| formula | space group | method | remark | result |
|---|---|---|---|---|
| ZrC (100)/ML α-In2Se3 (tetrahedral In down) contact | - | ML-r2SCAN+rVV10 with HSE06 band edges | this method failed a lab check | ΦBn 0.2 eV |
| Ca2NiBiN | P4/mmm | ML-r²SCAN | - | rigidity modulus 41 GPa |
| Sr9As4Se15 | R3m | ML-r2SCAN+rVV10 | without LO-TO splitting | highest phonon wavenumber at q = 0 (without LO–TO splitting) 248 1/cm |
| TiRhIrIn | R-3m | ML-r²SCAN | - | formation energy from the elements -0.7 eV atom⁻¹ |